At the ML-DFT-r2SCAN level, Cd2Nb2O7 (space group Fd-3m) shows a predicted lowest direct energy gap with spin–orbit effects of 2.65 eV.